Crystal  Space group  Case  Method  Remark  Result
hexagonal Eu3CuBPt7  P6/mmm  -  ML-DFT-r2SCAN  -  estimated band gap 0.00 eV
GeAsSe(001) [Pnna] on Sr4As2O(001) [I4/mmm], coincidence cell 2  -  -  ML-r²SCAN+rVV10 with HSE06 band edges  -  valence offset (film less substrate) -1.35 eV
tetragonal Na2PtCuAl4Si2  I4/mmm  -  ML-DFT-r2SCAN  -  shear modulus 36.5 GPa
orthorhombic CdSi4SbIrS12  Pca2_1  -  ML-DFT-HSE06  -  estimated band gap 2.66 eV
tetragonal Ba4Ca5Si10N12O11  P4nc  -  ML-DFT-r2SCAN  -  electronic permittivity by r2SCAN 3.70
amorphous Ge29As25Te33Se13  -  -  ML-DFT-HSE06  a learned potential made the glass  estimated gap without tail states 1.45 eV
Hf5OC4  R-3m  -  ML-DFT-r2SCAN  -  phonon-limited resistivity at 300 K 31.2 μΩ cm
Hf3Rh5 on Ga2AsP(001)  -  -  ML-r²SCAN with HSE06 band edges  this method failed a lab check  electron barrier 0.97 eV
orthorhombic Sn2TeSe2(010) surface  Immm  -  ML-r²SCAN+rVV10  -  surface energy 0.28 J/m2
rhombohedral Sc4Pd3Sn  R-3m  -  ML-DFT-r2SCAN  -  bulk modulus 107 GPa
ScMnAg  Cmcm  -  ML-DFT-r2SCAN  -  phonon-limited resistivity at 300 K 46.2 μΩ cm
orthorhombic Hf2Mn3SnO12(100) surface  Cmmm  -  an ML model of the study of adsorption in HSE06+D4 (starting from r²SCAN's structures)  -  adsorption energy of H2O by HSE06+D4 -1.37 eV
junction between β-Al0.75In0.5Ga0.75O3 and β-AlGa0.5In0.5O3, coherently strained to (−201)-oriented β-Al0.25In0.5Ga1.25O3  -  -  an ML model of a dielectric-dependent hybrid + SOC  this method failed a lab check  electron barrier from the first layer into the second 0.08 eV
junction between SrSnO3 and YInO3, coherently strained to (001)-oriented Ba0.5Ca0.5ZrO3  -  -  an ML model of a dielectric-dependent hybrid + SOC  this method failed a lab check  hole barrier from the first layer into the second -0.69 eV
triclinic Ti9Re2Ge9C2N8(2-15) surface  P1  -  ML-RPBE  -  adsorption energy of H by RPBE -0.43 eV
CaMoO4(001) [I4_1/a] on Ba2ZnSb2(110) [Ibam]  -  -  ML-r²SCAN+rVV10 with HSE06 band edges  -  valence offset (film less substrate) -4.68 eV
NaSrP  P4/nmm  (102) surface  ML-r²SCAN+rVV10  -  surface energy 0.69 J/m2
trigonal BaSn2Br6  P-31m  -  ML-DFT-HSE06  -  estimated band gap 3.32 eV
tetragonal SrV2Si2  I4/mmm  V–Si exchange defect, charge: 0  ML-DFT-r2SCAN  -  energy to exchange two nearby atoms 2.74 eV
amorphous Mo55N28Ti17  -  -  ML-DFT-r2SCAN  a learned potential made the glass  density 8.20 g/cm³
monoclinic ZnFe8SNO(110) surface  C2/c  -  ML-DFT-r2SCAN  -  surface energy 1.29 J/m2
ZrGe2 on Ge(111)  -  -  ML-DFT-r2SCAN  -  interface energy 0.99 J/m²
orthorhombic ordered In0.2Al0.8Sb  Imm2  tin substituting for indium  ML-r²SCAN+rVV10 with HSE06 band edges  further charges may be stable  transition level above valence band (+1/0) 1.21 eV
monoclinic Y3Mg3SbO6(010) surface  Cc  from the bulk band edges  ML-DFT-HSE06  -  ionization energy 3.23 eV